Approximate values from a learned model (not first-principles results).

| Crystal | Symmetry | System | Functional | Remark | Result |
|---|---|---|---|---|---|
| β-In0.5Al1.5O3/β-Ga0.5Al1.5O3 heterojunction, pseudomorphic on β-Al0.75In0.5Ga0.75O3(−201) | - | - | an ML model of a dielectric-dependent hybrid + SOC | this method failed a lab check | hole barrier from the first layer into the second 0.2 eV |
| Sr13In2Ag2Pd2 | Pbam | - | ML-PBEsol + SOC | - | resistivity at 300 K 108 μΩ cm |
| SrMgZn2Ga | Imm2 | - | ML-r²SCAN | - | predicted band gap 0.0 eV |
| LaCoNi(011) | Imma | - | ML-r²SCAN | - | work function 2.5 eV |
| Na2ZnPdSeBr8(21-2) | P-1 | from the bulk band edges | ML-r²SCAN | - | ionization potential 6.6 eV |
| Ti2Cu6Ge8O3 | P21/c | - | ML-r2SCAN+U | - | bulk modulus 112 GPa |
| ordered Hf2.4Zr1.6RuC2 | P21 | - | ML-HSE | - | predicted band gap 0.0 eV |
| Y2Te2S | Immm | - | ML-r2SCAN+rVV10 | without LO-TO splitting | highest zone-center phonon frequency 269 cm⁻¹ |
| MgHgP2O7 | P-1 | - | ML-r²SCAN | - | electronic permittivity by r2SCAN 3.1 |
| Si0.62Al0.38O1.316N0.329 glass | - | - | ML-r2SCAN+rVV10 | a learned potential made the glass | Young's modulus 122 GPa |
| La2V5Sb3 | P3m1 | - | ML-r2SCAN+rVV10 | - | predicted band gap 0.0 eV |
| amorphous Pt37Zr33Si30 oxide | - | - | ML-r2SCAN+rVV10 | a learned potential made the glass | Young's modulus 81 GPa |
| Ca in Cu at 750 K | - | - | ML-r²SCAN | - | free energy of segregation to grain boundaries -1.3 eV |
| single-layer ZrSe3 on a NbS2 electrode | - | - | ML-r2SCAN+rVV10 with HSE06 band edges | this method failed a lab check | electron barrier 1.1 eV |
| CaY2Te4 | Pnma | (100) surface | an ML model of the study of adsorption in HSE06+D4 (starting from r2SCAN's structures) | - | adsorption energy of CO by HSE06+D4 -0.6 eV |
| β-W | - | Mn at infinite dilution | ML-r²SCAN | - | heat of solution from its element 0.5 eV |
| orthorhombic ZnGeN2(100)/tetragonal NbO2(101) interface | - | - | ML-r2SCAN+rVV10 | this method failed a lab check | work of separation 1.9 J/m² |
| GaSiSb | Pmn21 | - | ML-r2SCAN+rVV10 | - | mean electron effective mass 0.25 electron masses |
| Sc5HfGa6 | P-1 | - | ML-r²SCAN | - | shear modulus 45 GPa |
| Sr2LuNbO6 | P42/n | - | ML-r²SCAN | - | mean lattice thermal conductivity with one isotope of each element at 300 K by the Boltzmann equation in r2SCAN 2.4 W/(m K) |
| BaWO4 | I41/a | migration of the Ba vacancy, ion charge: 2, path: the easiest | ML-HSE06 on a learned potential's paths | - | migration barrier 1.5 eV |
| Al0.8125Ga0.1875As0.4375P0.5625/AlSb heterojunction, pseudomorphic on GaAs(001) | - | - | ML-HSE06 + SOC | this method failed a lab check | hole barrier from the first layer into the second -1.3 eV |
| Ta2FePdSe2 | I-42d | - | ML-r²SCAN | - | shear modulus 59 GPa |
| YGaMoO6 | P212121 | at 300 K | ML-r²SCAN | - | isotopically pure lattice thermal conductivity 3.2 W/(m K) |